Read every value below as a machine-learned estimate of what the stated method would give, not as a calculation or measurement. Some random noise has been added.

Method: ML-r2SCAN; property: bulk-to-interface segregation energy; structure: the Mg-on-Si substitution sitting between the Os film and the SiGe(001) surface (remark: an idealized interface); value: -2.35 eV.
The ML-HSE06 number for the binding energy of the first-neighbour pair formed by Se on the Ge sublattice and Hf at a site normally held by Ge in Ge (remark: all defects neutral) is 1.7 eV.
If ML-HSE06 is used for the Cu interstitial with one Hf atom in an interstitial position as its nearest neighbour in La2O3, the resulting pair binding energy (energy of the isolated neutral defects minus that of the neutral pair) is 0.3 eV.
The ML-r2SCAN bulk-to-interface transfer energy (dopant energy at the best interface site minus that in the semiconductor) for the Hf4CuSi4/SiGe(110) interface with the Mg_Si substitutional defect (remark: an idealized interface) is -2.8 eV.
For the relaxed separation work for a film of K(110) on Ti-ended 211 MAX-type Ti2AlN(0001) with 1.3e15 atoms/cm² of Mn at the interface (remark: not checked against measurements), the ML-r2SCAN value is about 1.17 J/m2.
If ML-HSE06 is used for the first-neighbour pair formed by the Si-on-Ga substitution and a single Pd interstitial in zinc-blende GaP, the resulting pair stabilization energy (energy saved by combining two neutral defects into a neutral complex) is 0.1 eV.
